Estimates for ideal, clean interfaces

When P4/mmm TiAl(110) on Fm-3m SnF3(100) is calculated with ML-r2SCAN+rVV10 (remark: this method failed a lab check: work of separation), the work of separation is 2.29 J/m².
When a LaZn₅(10-10)/AuSn(10-10) stack is calculated with ML-r2SCAN+rVV10, the work of separation is 2.24 J/m².
We ran ML-r2SCAN+rVV10 on a Rh(001)/TaC(001) (rock salt type) stack (remark: this method has passed no lab check, and failed one on pairs that react) and found that its work of separation is 4.05 J/m².
We ran ML-r2SCAN+rVV10 on a Zn(0001)/InF₃(0001) stack (remark: this method failed a lab check: work of separation) and found that its work of separation is 0.69 J/m².
We ran ML-r2SCAN+rVV10 on a Mg(10-11)/NdTe(100) stack and found that its work of separation is 0.91 J/m².
When F-43m BeTe(100) on I41/a BaWO4(001) is calculated with ML-r2SCAN+rVV10, the work of separation is 1.17 J/m².
When Pm-3n Mo3Ga(100) on P213 FeSi(100) is calculated with ML-r2SCAN+rVV10 (remark: this method failed a lab check: work of separation), the work of separation is 4.28 J/m².
When a MgS(100)/Rb₂TeCl₆(100) stack is calculated with ML-r2SCAN+rVV10, the work of separation is 0.19 J/m².
When an AgAlSe₂(101)/cubic CuI(110) stack is calculated with ML-r2SCAN+rVV10, the work of separation is 0.22 J/m².
When a NbB₂(10-11)/InTaO₄(110) stack is calculated with ML-r2SCAN+rVV10 (remark: this method failed a lab check: work of separation), the work of separation is 1.46 J/m².
When a HfSiS(001)/CoSi(100) stack is calculated with ML-r2SCAN+rVV10, the work of separation is 0.82 J/m².
When a Mo₂C(111)/Zn₃Mo₂O₉(101) stack is calculated with ML-r2SCAN+rVV10 (remark: this method failed a lab check: work of separation), the work of separation is 2 J/m².
We ran ML-r2SCAN+rVV10 on a V₂C(010)/Cr₂AlC(0001) stack and found that its work of separation is 5.33 J/m².
We ran ML-r2SCAN+rVV10 on a Ni₂Si(101)/TlSbTe₂(0001) stack (remark: this method failed a lab check: work of separation) and found that its work of separation is 0.86 J/m².
When an Au(001)/KTaO₃(110) (cubic perovskite type) stack is calculated with ML-r2SCAN+rVV10 (remark: this method failed a lab check: a work of adhesion's change between two substrates), the work of separation is 0.64 J/m².
We ran ML-r2SCAN+rVV10 on Pm-3n V3Ge(111) on R-3m RbLaO2(0001) (remark: this method failed a lab check: work of separation) and found that its work of separation is 0.34 J/m².
When a Ni₃Se₂(01-12)/Cu₂SiS₃(010) stack is calculated with ML-r2SCAN+rVV10 (remark: this method failed a lab check: work of separation), the work of separation is 0.28 J/m².
We ran ML-r2SCAN+rVV10 on an Al(100)/PtGe₂(101) stack and found that its work of separation is 2.27 J/m².
We ran ML-r2SCAN+rVV10 on a NdSe₂(100)/VFeSb(100) stack and found that its work of separation is 1.88 J/m².
We ran ML-r2SCAN+rVV10 on a BaZnOS(010)/RbLaS₂(10-14) stack and found that its work of separation is 0.42 J/m².
When a Cr₅B₃(112)/AlB2-type YSi₂(10-10) stack is calculated with ML-r2SCAN+rVV10, the work of separation is 3.72 J/m².
We ran ML-r2SCAN+rVV10 on an Ag(111)/NiGe(210) (MnP type) stack (remark: this method has passed no lab check, and failed one on pairs that react) and found that its work of separation is 1.88 J/m².
We ran ML-r2SCAN+rVV10 on a Zr(0001)/TiAl-terminated Ti₃AlC(111) (antiperovskite type) stack (remark: this method has passed no lab check, and failed one on pairs that react) and found that its work of separation is 3.82 J/m².
We ran ML-r2SCAN+rVV10 on Pm-3m YZn(110) on P63/mcm Y5Si3(10-10) and found that its work of separation is 2.53 J/m².